Estimates only: a machine-learned model predicted what each named method would give, and no value below is a calculation or measurement. Some random noise has been added.

[estimated HSE06] The binding energy of the added interstitial for an extra C atom between lattice sites attached to a single C3V defect in silicon (remark: all defects neutral) is 2.8 eV.
The predicted neutral-interstitial binding energy for the complex formed when the Li_i defect joins a cluster of two Zn substituted next to a vacancy in Si (Fd-3m), using estimated HSE06, is about 1.7 eV.
Using estimated HSE06, we find that the pairing energy (isolated neutral defects minus neutral pair, positive if bound) for a defect pair in silicon with Fe occupying one Si site next to interstitial Pt is 1.9 eV.
With the estimated HSE06 functional, the binding energy (energy released when two neutral defects form a neutral pair) for the first-neighbour pair formed by a vacant Si site and the F_Si substitutional defect in SiGe, ordered as zinc blende (the real alloy is random) works out to 1.88 eV.
Estimated HSE06 predicts the binding energy (cost of moving the two defects far apart, all species neutral) for one N atom in an interstitial position as a nearest neighbour of Se on the Ge sublattice in SiGe to be 1.4 eV.
Method: estimated HSE06; property: pair binding energy (neutral charge states, negative if unbound); structure: an extra Zr atom between lattice sites immediately neighbouring a single Mn interstitial in Si (Fd-3m); value: 1.2 eV.
When silicon with Nb on the Si sublattice sitting right next to one vanadium atom in place of a host Si atom is treated with estimated HSE06, the neutral-pair binding energy (positive when the pair is more stable than its separate neutral parts) is 2.36 eV.
The short answer is that the estimated HSE06 pairing energy (isolated neutral defects minus neutral pair, positive if bound) for Ga occupying one Ge site paired with Hf on a host lattice site at nearest-neighbour distance in germanium is about 0.1 eV.
For a system consisting of interstitial Sc in the first coordination shell of Al at an interstitial site in silicon (remark: all defects neutral), the estimated HSE06 pairwise binding energy is 1.4 eV.
Going by estimated HSE06, the neutral binding energy (referenced to the two isolated neutral defects, positive if pairing is favoured) for one F atom in an interstitial position adjacent to Ru occupying one Si site in silicon should be about 0.79 eV.
Property: total binding energy; system: the vacancy-centred BeBV cluster in germanium (remark: all defects neutral); estimated HSE06 value: 0.6 eV.
Next is interstitial Hf trapped by a cluster of one C substituted next to a vacancy in silicon (remark: all defects neutral), where estimated HSE06 puts the interstitial trapping energy at 4.9 eV.
For Mo at an interstitial site attached to a vacancy decorated with one Bi on adjacent substitutional sites in silicon, the attachment energy (one extra neutral interstitial joining a neutral cluster, positive if bound) at the estimated HSE06 level of theory is about 2.8 eV.
At the estimated HSE06 level, the vacancy-dopant cluster binding energy (amount by which the neutral cluster lies below all its isolated neutral parts) for the Zn2Si2V complex in Ge (Fd-3m) is about 1.73 eV.
